Machine-learning estimates, not calculations

ML-estimated HSE06 predicts that W in interstitial configuration in the +2 charge state in SnO2 in P42/mnm (rutile) has a migration barrier of 1.53 eV.